Estimates from a network trained on simulations for possibly hypothetical materials (not calculations):

When Sr$_2$GaTiSi$_2$O$_9$F (P1, triclinic) is calculated with ML-r2SCAN, the piezoelectric stress coefficient e$_{33}$ maximized over crystal orientation is 0.28 C m⁻².

When K$_5$SiO$_4$(OH) (C2/m, monoclinic) is calculated with ML-r2SCAN, the zero-point energy is 74.3 meV per atom.

We ran ML-HSE06 + spin-orbit coupling on the Ga$_{0.3125}$Al$_{0.6875}$P/In$_{0.0625}$Al$_{0.9375}$As$_{0.1875}$P$_{0.8125}$ interface on GaAs(110) and found that its predicted band gap of Al$_{0.6875}$Ga$_{0.3125}$P is 1.96 eV.

We ran ML-r2SCAN on HfFe$_2$SnSeS (R3c, rhombohedral) and found that its E is 110 GPa.

We ran ML-r2SCAN on Y6InS4 (Cmcm) and found that its lowest of the three principal unscreened plasma energies is 1.87 eV.

We ran ML-r2SCAN on KCrSiO$_4$ (C2/m, monoclinic) (calculated at 300 K) and found that its lattice thermal diffusivity α$_L$ is 3.62 mm²/s.

We ran ML-HSEsol on CaMg$_7$Zn$_8$Te$_4$Se$_{12}$ (P1, triclinic) and found that its volume is 25.9 Å³/atom.

When scandium cobalt carbide (ScCoC$_2$) (Amm2, orthorhombic) is calculated with ML-r2SCAN, the imaginary dielectric function ε$_2$ (interband only) at 0.75 eV is 15.2.

We ran ML-r2SCAN on barium lanthanum tin iodide (Ba$_8$La$_3$SnI$_4$) (P-3m1, trigonal) and found that its reflectance at a wavelength of 650 nm is 38.7 %.

When calcium titanium niobium oxide (Ca$_8$Ti$_3$Nb$_3$O$_{19}$) (P2$_1$, monoclinic) is calculated with ML-r2SCAN+U and HSE06, the largest electromechanical coupling k_t² is 0.81 %.

When strontium europium tin sulfide (SrEu$_2$SnS$_4$) (P2/m, monoclinic) is calculated with ML-r2SCAN+rVV10, the second-order elastic constant C$_{12}$ is 29 GPa.

We ran ML-HSE06 on IrOF (P3m1, trigonal) and found that its predicted min. direct gap is 3.15 eV.

We ran ML-r2SCAN+U on Rb2KCo2F7 (Imm2) and found that its energy of the next same-spin conduction band above the lowest conduction band is 0.04 eV.

When silver scandium titanium oxide (AgScTi$_2$O$_6$) (P312, trigonal) is calculated with ML-PBE0, the density ρ is 4.87 g cm⁻³.

We ran ML-r2SCAN on Ru$_7$Y$_3$ intermetallic (C2/m, monoclinic) and found that its ρλ is 16.7 ×10⁻¹⁶ Ω m².

When Pb$_4$AsF$_{10}$ (C2/m, monoclinic) (calculated at 300 K) is calculated with ML-r2SCAN+U, the median phonon mean free path for heat conduction is 4.7 nm.

When titanium aluminum nitride (Ti$_3$Al$_3$N$_5$) (P6$_3$/mmc, hexagonal) is calculated with ML-r2SCAN (remark: probably metallic, and in good metals electrons carry most of the heat), the amorphous limit of the lattice thermal conductivity is 2.68 W/(m·K).

We ran ML-r2SCAN+U on Hg5MgO6 (P-1) and found that its energy separation between the two lowest conduction bands is 1.37 eV.

We ran ML-r2SCAN on C$_8$H$_{20}$AuBiI$_5$N (P-1, triclinic) and found that its r2SCAN band gap without spin-orbit coupling is 2.49 eV.

When ordered Mg$_{0.5}$Zn$_{0.5}$Ir$_2$Ga (P4/mmm, tetragonal) is calculated with ML-r2SCAN, the imaginary dielectric function ε$_2$ (interband only) at 0.5 eV is 23.6.

When Ra2ZnF6 (Cmmm) is calculated with ML-r2SCAN shifted to the HSE06 gap, the absorption threshold for vertical transitions at α = 1 μm⁻¹ is 8.06 eV.

When Sr$_2$AuAl$_2$ intermetallic (C2/m, monoclinic) is calculated with ML-r2SCAN, the shear wave velocity is 1.95 km s⁻¹.

We ran ML-r2SCAN on hafnium aluminum silicide (Hf$_2$Al$_3$Si$_2$) (C2/m, monoclinic) and found that its A^U is 0.59.

We ran ML-r2SCAN with HSE06's shift on melt-quenched amorphous (ZrO$_2$)$_{0.75}$(SrO)$_{0.25}$ (remark: a learned potential made the glass; this method failed a lab check) and found that its optical constant n at 633 nm is 2.057.